Estimates for ideal, clean interfaces

[ML-estimated r²SCAN+rVV10] WC-ended ditungsten carbide (110) covered by tantalum(110) (remark: this method has passed no lab check, and failed one on pairs that react): work of separation = 5.2 J/m^2
[ML-estimated r²SCAN+rVV10] Pm-3m NbIr3(100) on an I4/m digallium pentatelluride (101) substrate (remark: this method failed a lab check: work of separation): work of separation = 3.2 J/m^2